Surrogate-model predictions

As on Cu's site next to F on O's site in Cu2O in Pn-3m was studied in surrogate HSE (remark: shallow levels aren't counted), where its (1+/0) donor level above the valence band equals 1.32 eV.
Within ML-HSE, the Zn_Ti-Hf_Ti complex in rutile titanium dioxide (remark: shallow levels aren't counted) is found to have a (1+/0) donor level above the valence band of 0.25 eV.